Learned estimates of DFT results for known or invented materials (not first-principles results).

A dilute Cu solute in β-Co was studied in ML-DFT-r2SCAN, where its E_sol relative to the pure solute element equals 0.46 eV. Ta2VFe3 (R-3) was studied in ML-DFT-r2SCAN, where its G equals 94 GPa. the NbB/InAs (001) interface was studied in ML-DFT-r2SCAN, where its interface energy equals 1.48 J m-2. Zr at the La position in La2Se3 (Pnma) was studied in ML-DFT-HSE06 (remark: further charges may be stable), where its ε(+1/0) − Ev equals 1.26 eV. the junction between KTaO3 and LaScO3, (001) orientation, at the in-plane lattice constant of SrTiO3 was studied in an ML model of a dielectric-dependent hybrid + spin-orbit coupling (remark: this method failed a lab check), where its VBM of KTaO3 relative to LaScO3 equals -0.29 eV. In7TcMo7Ir8Rh (Cm) was studied in ML-DFT-r2SCAN, where its intrinsic resistivity at 300 K equals 52 micro-ohm cm. Lu2TaSbO8 (P2/c) was studied in ML-DFT-r2SCAN, where its low-frequency dielectric constant equals 18.8. Cl at the O position in Ge(SeO3)2 (P2_1/c) (at the allowed chemical potentials that minimize its formation energy) was studied in ML-r²SCAN with HSE06 band edges (remark: further charges may be stable), where its defect formation energy at mid-gap equals 2.42 eV. SrBiCoO4 (P-1) was studied in ML-r²SCAN+U, where its electron effective mass m* equals 22.0 m_0. Within ML-DFT-r2SCAN, the (0001) surface of TiSnS2 (R-3m) is found to have a surface energy σ of 0.27 J m-2. SrOs2O6 (R32) was studied in ML-DFT-r2SCAN, where its isotropic average of the lattice thermal conductivity tensor at 300 K without isotopic disorder (phonon Boltzmann equation, r2SCAN meta-GGA) equals 7.1 W/(m K). a BiTi electrode on a-HfO2, with 7 O/nm² at the interface was studied in ML-DFT-r2SCAN (remark: a learned potential made the glass), where its unrelaxed work of adhesion equals 3.32 J m-2.